Machine-learning estimates, not calculations

Within ML-predicted r2SCAN+rVV10, NbTe2(10-1) with a BaAg5(10-10) overlayer is found to have an interfacial work of separation of 1.05 J/m^2.

Ba2ZrO4(001) with a LiTl(111) overlayer was studied in ML-predicted r2SCAN+rVV10 (remark: this method failed a lab check: work of separation), where its interfacial work of separation equals 1.14 J/m^2.

Pm-3n Nb3Au(100) on P63/mmc PdTe(0001) was studied in ML-predicted r2SCAN+rVV10, where its interfacial work of separation equals 3.52 J/m^2.

Within ML-predicted r2SCAN+rVV10, Li2ZrF6(10-10) with a rhombohedral Ga2O3(10-11) overlayer is found to have an interfacial work of separation of 0.8 J/m^2.

Within ML-predicted r2SCAN+rVV10, MgCu2(111) with a Ta5Si3(110) overlayer is found to have an interfacial work of separation of 3.62 J/m^2.

Within ML-predicted r2SCAN+rVV10, NaYS2(0001) with a Rh(111) overlayer (remark: this method failed a lab check: work of separation) is found to have an interfacial work of separation of 0.49 J/m^2.

Within ML-predicted r2SCAN+rVV10, Fm-3m ErAs(100) on Fm-3m LaSb(100) is found to have an interfacial work of separation of 0.88 J/m^2.

Within ML-predicted r2SCAN+rVV10, AlN(0001)B with a PtTe(0001) overlayer (remark: this method failed a lab check: work of separation) is found to have an interfacial work of separation of 0.8 J/m^2.

Within ML-predicted r2SCAN+rVV10, NbPd3(101) with an Ir(110) overlayer is found to have an interfacial work of separation of 6.21 J/m^2.

P63/mmc Er(0001) on Pm-3m CoGa(110) was studied in ML-predicted r2SCAN+rVV10, where its interfacial work of separation equals 3.4 J/m^2.

Ca4As2O(001) with a CoSi2(110) overlayer was studied in ML-predicted r2SCAN+rVV10 (remark: this method failed a lab check: work of separation), where its interfacial work of separation equals 1.12 J/m^2.

Within ML-predicted r2SCAN+rVV10, Ag2F(01-11) with a Cu(110) overlayer is found to have an interfacial work of separation of 1.97 J/m^2.

HfGeO4(001) (scheelite type) covered by Pd(001) was studied in ML-predicted r2SCAN+rVV10 (remark: this method failed a lab check: a work of adhesion's change between two substrates), where its interfacial work of separation equals 0.99 J/m^2.

Ba3SiO5(112) with a Ni2Ge(001) overlayer was studied in ML-predicted r2SCAN+rVV10 (remark: this method failed a lab check: work of separation), where its interfacial work of separation equals 0.73 J/m^2.

NiF2(110) with a Ni2Si(101) overlayer was studied in ML-predicted r2SCAN+rVV10 (remark: this method failed a lab check: work of separation), where its interfacial work of separation equals 1.06 J/m^2.

Within ML-predicted r2SCAN+rVV10, Pnma Co2Si(100) on Pm-3m NdHg(110) is found to have an interfacial work of separation of 3.37 J/m^2.